intermetallic KCoGa<sub>4</sub>(010) surface in Pmma, orthorhombic; ML-r2SCAN+rVV10; workfunction 3.22 eV
yttrium nickel silicide (YNiSi<sub>2</sub>) in Cmcm, orthorhombic, (112) surface; ML-GGA-PBEsol; workfunction 4.16 eV
intermetallic LaAg<sub>3</sub>Au(104) surface in P2<sub>1</sub>/m, monoclinic; ML-r²SCAN; workfunction 3.67 eV
intermetallic Sc<sub>2</sub>Ag<sub>2</sub>Al(131) surface in Cmmm, orthorhombic; ML-DFT-LDA; workfunction 4.04 eV